Estimates for ideal, clean interfaces

Amm2 BaTiO3(010) on Pnma Sb2Se3(100) / ML-predicted r²SCAN+rVV10 / work of separation: 0.53 J m-2
Cu(100)/Ta₃Al₂C(100) stack / ML-predicted r²SCAN+rVV10 / work of separation: 3.6 J m-2
Fe(110)/IrF₃(10-14) stack / ML-predicted r²SCAN+rVV10 (remark: this method failed a lab check: work of separation) / work of separation: 3.17 J m-2
ScPd₃(100)/AlInAs₂(100) [zincblende (110)] stack / ML-predicted r²SCAN+rVV10 (remark: this method failed a lab check: work of separation) / work of separation: 2.34 J m-2
TaC(100)/LaYO₃(001) stack / ML-predicted r²SCAN+rVV10 (remark: this method failed a lab check: work of separation) / work of separation: 1.52 J m-2
fcc Co(100)/RbSmS₂(0001) stack / ML-predicted r²SCAN+rVV10 (remark: this method failed a lab check: work of separation) / work of separation: 0.29 J m-2
Nb₃Si₂(110)/TiSe₂(0001) stack / ML-predicted r²SCAN+rVV10 / work of separation: 1.75 J m-2
Co(0001)–PdSi(011) interface / ML-predicted r²SCAN+rVV10 (remark: this method has passed no lab check, and failed one on pairs that react) / work of separation: 3.3 J m-2
Sr₂Nb₅O₉(001)/Y₅Ge₃(10-10) stack / ML-predicted r²SCAN+rVV10 / work of separation: 2.31 J m-2
Mg₃P₂(110)/BaBiO₃(010) stack / ML-predicted r²SCAN+rVV10 / work of separation: 1.9 J m-2
Pmc21 AlGaN2(110) [wurtzite (10-10)] on Pna21 ZnGeN2(100) / ML-predicted r²SCAN+rVV10 / work of separation: 4.08 J m-2
PtAl(110)/Ta₅Si₃(110) stack / ML-predicted r²SCAN+rVV10 / work of separation: 4.28 J m-2
Gd₂BiO₂(001)/WC(10-11) stack / ML-predicted r²SCAN+rVV10 / work of separation: 3.38 J m-2
BaPd(111)/Ti₅Te₄(100) stack / ML-predicted r²SCAN+rVV10 / work of separation: 0.88 J m-2
Ta₆S(100)/Si₂N₂O(100) stack / ML-predicted r²SCAN+rVV10 (remark: this method failed a lab check: work of separation) / work of separation: 3.33 J m-2
Sr₃Sn₂O₇(100)/AlInP₂(001) [zincblende (100)] stack / ML-predicted r²SCAN+rVV10 / work of separation: 1.04 J m-2
cubic La(111)/Cr₃C₂(001) stack / ML-predicted r²SCAN+rVV10 / work of separation: 3.06 J m-2
Ru(10-10)/Zr(10-10) stack / ML-predicted r²SCAN+rVV10 / work of separation: 5.51 J m-2
Fm-3m ZrB12(110) on Fd-3m Gd2Sn2O7(110) / ML-predicted r²SCAN+rVV10 (remark: this method failed a lab check: work of separation) / work of separation: 1.97 J m-2
Ta(110)–4H-structured SiC(11−20) interface / ML-predicted r²SCAN+rVV10 (remark: this method failed its lab check) / work of separation: 4.25 J m-2
MoN(10-10)/ZnSe(100) stack / ML-predicted r²SCAN+rVV10 (remark: this method failed a lab check: work of separation) / work of separation: 1.39 J m-2
ZrS₂(0001)/ZnCl₂(100) stack / ML-predicted r²SCAN+rVV10 / work of separation: 0.35 J m-2
Y₅Ge₃(0001)/WS₂(0001) stack / ML-predicted r²SCAN+rVV10 (remark: this method failed a lab check: work of separation) / work of separation: 1.3 J m-2
Ti₂AlC(0001)/Nb₃B₄(001) stack / ML-predicted r²SCAN+rVV10 / work of separation: 4.01 J m-2
Fm-3m Ca(100) on Fm-3m Li2O(111) / ML-predicted r²SCAN+rVV10 (remark: this method failed a lab check: work of separation) / work of separation: 0.29 J m-2
Pm-3m SrHg(110) on Immm Li2PdO2(001) / ML-predicted r²SCAN+rVV10 (remark: this method failed a lab check: work of separation) / work of separation: 1.02 J m-2
MgF₂(110)/PbTe(110) stack / ML-predicted r²SCAN+rVV10 / work of separation: 0.53 J m-2
Ti₂N(111)/Ca(100) stack / ML-predicted r²SCAN+rVV10 / work of separation: 1.81 J m-2
Cu₂GeSe₃(010)/rhombohedral BaTiO₃(11-20) stack / ML-predicted r²SCAN+rVV10 / work of separation: 1.08 J m-2
CaF₂(111)/Sr₂PdO₃(101) stack / ML-predicted r²SCAN+rVV10 / work of separation: 0.79 J m-2
Te₂O₅(001)/Mg₂Si(111) stack / ML-predicted r²SCAN+rVV10 / work of separation: 1.25 J m-2
I4/mmm In(001) on C2/m CuNbO3(110) / ML-predicted r²SCAN+rVV10 (remark: this method failed a lab check: work of separation) / work of separation: 0.59 J m-2